Within ML-r²SCAN+rVV10, Ag4H4BrCl7 (No. 160) is found to have a formation energy with SOC of -0.57 eV per atom.